According to ML-r²SCAN+rVV10 with HSE06 band edges, a cubic FeCo(110) contact on orthorhombic Sr2PdO3(001) (remark: this method failed a lab check) has an n-SBH of 0.7 eV.
At the ML-r2SCAN level, amorphous La48Sn45Hf7 oxide (remark: a learned potential made the glass) shows an εs of 19.
According to ML-r²SCAN with HSE06 band edges, a Li interstitial defect (Li_i) in NdPS (Pnma) (remark: further charges may be stable; 4f levels left out) has an E(+/0) - E_VBM of 0.8 eV.
According to ML-r2SCAN, MgRhF5 (C2/c) has a formation energy per atom of -2.6 eV atom⁻¹.
At the ML-HSE06 level, LiSnBi2BTe6 (P42) shows a predicted band gap of 1.0 eV.
According to ML-r2SCAN, RbTlZnGeTe4 (C2/c) has an isotope-pure κph at T = 300 K, averaged over directions (BTE, r2SCAN) of 0.26 W m⁻¹ K⁻¹.
At the ML-r2SCAN level, Li2MgPaCl12 (Cm) (remark: without LO-TO splitting) shows a highest Γ-point phonon frequency of 415 1/cm.
According to ML-r²SCAN+rVV10, C20H28ZnNa2O26 (C2/m) has a hole effective mass mh* of 6 m_e.
At the ML-r²SCAN+rVV10 level, ThH2Se (Pnma) shows a me* of 0.9 m_e.
According to ML-DD-r²SCANH with spin-orbit coupling, C13H11BrO2S (P-1) has a predicted band gap of 5.4 eV.
According to ML-HSE06, melt-quenched amorphous Si19.7Sc18.5Ti1.2O42.4N18.2 (remark: a learned potential made the glass) has a predicted electronic band gap taking tail states into account of 3.9 eV.
At the ML-r2SCAN level, CaMg5P4 (P-3m1) shows a me* of 0.5 m_e.